Estimates, from a fitted model

# ML-estimated Poissons ratio; ML-estimated bulk modulus B [GPa]; ML-estimated thermal conductivity [W/mK]; ML-estimated Debye temperature θ_D [K]; ML-estimated Young's modulus [GPa]
Zr₃Cr₂ is 0.35 110 6.4 274 90
Y2Zr2O7 is 0.27 167 2.21 582 230
Re₂Tb₂Li₄O₉ is 0.27 117 2.94 440 160
Ni₃CoB₂ is 0.31 247 23.8 535 280
Ti2V8C9O is 0.22 256 17.8 824 400
Nb₄TiSN₄ is 0.27 230 13.4 506 320
NiSb₀.₀₂Bi₂.₉₈ is 0.34 51 8.8 133 48
GeTe₃O₈ is 0.19 39.9 2.02 297 71
Sn₄B₁₂TeS₂₁ is 0.23 32.7 2.01 297 54
SiPbS₃ is 0.26 31.1 0.93 214 43